# ML estimates (not first-principles results)

BiGe6O11 (space group P-3m1) / ML-r2SCAN+U / Debye characteristic temperature from the first moment of the phonon spectrum 726 K